Machine-learning estimates, not calculations

Q: What does estimated HSE06 give for the B_Al-C_i complex in wurtzite AlN [P63mc]?
A: The binding energy in the neutral charge state is 1.86 eV.

Task: estimate the ML-predicted HSE06 result for a single La atom replacing Hf next to the N interstitial in HfO2 [Pca21].
Answer: binding energy for La_Hf(0) + N_i(+3) → La_Hf–N_i(+3) 0.91 eV